Source of all values: a machine-learned model estimating the named method's output, not calculations or measurements. Some random noise has been added.

For reference, the ML-predicted r2SCAN segregation energy (best interface site versus semiconductor bulk, negative values favour pile-up) for one Al atom in an interstitial position at the interface between TaB2 and Si(110) (remark: an idealized interface) is -2.33 eV.
According to ML-predicted r2SCAN+rVV10, the relaxed adhesion energy (work per area to split the interface, minimized over which surface keeps the impurity) for the Ag(001)/Pd2Si(11-21) (Fe2P structure) stack with O at an areal density of 9.4 nm^-2 between the layers (remark: this method has passed no lab check, and failed one on pairs that react) equals 1.9 J/m2.
We consider the Pt(111)/fluorite-type CaF2(111) interface with B impurities at 9.0e14 cm⁻² (remark: this method failed a lab check: a work of adhesion's change between two substrates), for which the ML-predicted r2SCAN+rVV10 film-substrate work of separation (including relaxation, with the impurity remaining on the surface where it is more stable) is 0.83 J/m².
This section concerns interstitial Ag where AuCu (relaxed from COD 9004223) meets Ge(001) (remark: an idealized interface), whose solute segregation energy (energy with the dopant at its preferred interface site less that with it in the semiconductor) in ML-predicted r2SCAN is -1.91 eV.
We consider the Si_Ge substitutional defect at the buried interface of V3Pt-covered Ge(110) (remark: an idealized interface), for which the ML-predicted r2SCAN segregation energy (minimum dopant energy over interface sites minus its energy within the semiconductor) is 0.0 eV.
For the Ta_Si substitutional defect and S occupying one Ge site in adjacent positions in the SiGe, ordered as zinc blende (the real alloy is random) lattice, the pair binding energy (neutral charge states, negative if unbound) expected from ML-predicted HSE06 is 1.9 eV.
At the ML-predicted r2SCAN+rVV10 level, the relaxed film-substrate work of separation for Ag(001) on ZrN(001) (rock salt structure) with 8.6e14 C atoms per square centimetre where the two meet (remark: this method has passed no lab check, and failed one on pairs that react) is 1.6 J/m2.
System: the nearest-neighbour pair of one Cd atom in place of a host Si atom and interstitial Ni in Si; functional: ML-predicted HSE06; neutral-pair binding energy (positive when the pair is more stable than its separate neutral parts): 1.91 eV.
If you need the pair stabilization energy (energy saved by combining two neutral defects into a neutral complex) for the first-neighbour pair formed by an interstitial F atom and one C atom in place of a host As atom in GaAs, ML-predicted HSE06 gives about 0.69 eV.
In this work, the dopant segregation energy (positive if the dopant prefers the semiconductor interior to every interface site) for a single Sb atom replacing Si located at the SiGe(110)/V3Ge boundary (remark: an idealized interface) at the ML-predicted r2SCAN level is -1.11 eV.
According to ML-predicted HSE06, the defect-pair binding energy (all species neutral, positive for attraction) for the nearest-neighbour configuration of Mo at an interstitial site and the O vacancy in zircon, ZrSiO4 equals 3.2 eV.
Within ML-predicted r2SCAN, the dopant segregation energy (positive if the dopant prefers the semiconductor interior to every interface site) for the Au interstitial where V meets Ge(001) (remark: an idealized interface) comes to -2.6 eV.
Using ML-predicted HSE06, we find that the binding energy (energy released when two neutral defects form a neutral pair) for interstitial W paired with the Cd-on-Ge substitution at nearest-neighbour distance in SiGe (F-43m) is 1.88 eV.
For a single Sb atom replacing Si at the plane of contact between Mo3Ge and Si(110) (remark: an idealized interface), we find the ML-predicted r2SCAN energy of segregation (dopant at the optimal interface site minus dopant in the semiconductor) to be -1.01 eV.
Going by ML-predicted HSE06, the pair dissociation energy (energy needed to split the neutral pair into isolated neutral defects) for the nearest-neighbour configuration of a single Zr interstitial and an extra Pd atom between lattice sites in SiGe should be 1.10 eV.
According to ML-predicted r2SCAN+rVV10, the relaxed work of adhesion for Pd(111) on HfO2(110) (polar orthorhombic hafnia structure) with an amount of H equivalent to 0.18 ML where the two meet (remark: this method failed a lab check: a work of adhesion's change between two substrates) equals 1.7 J/m².
